Properties predicted by machine learning (not first-principles results):

Nd4P3Sb (space group Cmmm); ML-r²SCAN; intrinsic resistivity at 300 K: 40.1 uOhm cm
Sr4Pd5P5 (space group Cmcm); ML-PBEsol; intrinsic resistivity at 300 K: 45.0 uOhm cm
ThMgPb (space group I4/mmm); ML-r²SCAN; intrinsic resistivity at 300 K: 39.3 uOhm cm
Ni2CuIn (space group Pmmn); ML-r²SCAN; intrinsic resistivity at 300 K: 5.6 uOhm cm
Hf4Ga3Co10Ge3 (space group Pmmm); ML-r²SCAN; intrinsic resistivity at 300 K: 43.3 uOhm cm
Tb8In9Ga3Ni4 (space group C2); ML-r²SCAN; intrinsic resistivity at 300 K: 58 uOhm cm
FeAu (space group Pm-3m); ML-r²SCAN; intrinsic resistivity at 300 K: 8.1 uOhm cm
Ta4WFe (space group P-3m1); ML-r²SCAN; intrinsic resistivity at 300 K: 18.9 uOhm cm
Lu2Pd (space group I4/mmm); ML-PBEsol + spin-orbit coupling; intrinsic resistivity at 300 K: 26.6 uOhm cm
YAuZn (space group P-62m); ML-r²SCAN; intrinsic resistivity at 300 K: 41.0 uOhm cm
PrThSi4Ni6Sn2 (space group P-6m2); ML-r²SCAN; intrinsic resistivity at 300 K: 21.9 uOhm cm
Sc5Ga2SnPd5 (space group P-3m1); ML-r²SCAN; intrinsic resistivity at 300 K: 70 uOhm cm